About these data: all values are estimated by a machine-learned model of the named method and are neither calculated nor measured. Some random noise has been added.

Note that the surrogate r2SCAN relaxed separation work (lower of the values for leaving the impurity on the film or on the substrate) for the Pt(111)/wurtzite-type ZnO(11-20) interface with S at 0.69 monolayer coverage (remark: not checked against measurements) is 0.1 J/m².
Note on the Sn(100)/GaN(10-10) (wurtzite structure) interface with 10.4 P atoms per square nanometre (remark: not checked against measurements): relaxed interfacial work of separation with surrogate r2SCAN is 0.4 J/m².
Within surrogate r2SCAN, the segregation energy per dopant atom for the In_Si substitutional defect at the interface of TiSi on SiGe(110) (remark: an idealized interface) comes to -1.0 eV.
If you need the neutral binding energy (referenced to the two isolated neutral defects, positive if pairing is favoured) for the Hf interstitial as a nearest neighbour of substitutional La on the Si site in HfSiO4 (I41/amd), surrogate HSE06 gives 8.4 eV.
We report the surrogate HSE06 binding energy for HfO2 (P21/c) with As occupying one Hf site sitting right next to the C interstitial (remark: all defects neutral) as about 4.3 eV.
Modelling one Sc atom in an interstitial position sitting between the PtGe2 film and the Si(110) surface (remark: an idealized interface) with surrogate r2SCAN, one finds that the segregation energy per dopant atom is about -3.07 eV.
Surrogate HSE06 predicts the pair binding energy (energy of the isolated neutral defects minus that of the neutral pair) for Ca substituting for Si directly beside Be substituting for Si in SiGe to be 1.08 eV.
